Within ML-r2SCAN, Ca3SF3 in No. 148 is found to have a hole effective mass mh* of 6 m0.

LaIn5I8 in No. 82 was studied in ML-r2SCAN+rVV10, where its hole effective mass mh* equals 1.2 m0.